Estimated by a model fitted to DFT

formula, symmetry, system, functional, result
"crystalline InGaZnO4, with Ga and Zn ordered in rows", -, Ti_i(+3), estimated HSE06, migration energy 1.34 eV
HfO2, Pca21, "migration of interstitial P, polar orthorhombic, charge -3", ML-estimated r2SCAN, migration barrier 1.4 eV